Estimates, from a fitted model

Columns: ML-estimated thermal conductivity [W m⁻¹ K⁻¹]; ML-estimated heat of formation [eV per atom]; ML-estimated Debye temperature [K]
NdCoIr intermetallic: 6.6 -0.47 210
Ge5Na6S17Zn4: 1.42 -0.91 260
GeMoSe4: 3.31 -0.50 220
FI: 1.21 -0.87 140
barium osmium selenide Ba3Os2Se7: 1.24 -1.20 180
zirconium copper nitride ZrCuN2: 12.0 -0.94 460
ruthenium tantalum oxide RuTaO4: 7.3 -2.19 480
RbBiTe2: 0.68 -0.61 160
potassium rubidium europium iodide KRb2EuI6: 0.70 -1.62 100
HgI0.2Br0.8: 0.389 -0.47 100
CaGe2MgO6: 5.4 -2.60 520
Ag2CoO8SrV2: 1.14 -1.99 330
yttrium niobium oxide YNb3O9: 1.78 -3.12 500
LiPSe2: 2.05 -0.63 230
ZnSnP0.8As1.2: 3.00 -0.27 310
NbNiSn intermetallic: 6.7 -0.29 320
Nb3F3.2Br4.8: 1.88 -1.88 210
ZrCoSb0.94In0.06: 13.4 -0.76 390
KZnBi intermetallic: 2.11 -0.36 170
B2Te3: 6.7 0.06 190
NbTe0.2Cu3S3.8: 3.33 -0.70 290
BeAl1.982In0.018O4: 23.6 -3.40 1000
Li2TiS3: 1.28 -1.52 390
Br4Cl3Rb: 0.65 -0.62 120